Q: What does ML-r2SCAN+rVV10 shifted to the HSE06 gap give for LaSe4Tl2Tm (Cc)?
A: The optical birefringence (λ → ∞) is 0.063.

Task: estimate the ML-r2SCAN+rVV10 shifted to the HSE06 gap result for S6Sb2UY2 (C2/m).
Answer: optical birefringence (λ → ∞) 0.32